- YZnPO (space group R-3m), C substituting for P: ML-r²SCAN with HSE06 band edges (remark: further charges may be stable) (-1/0) acceptor level above the valence band 0.0 eV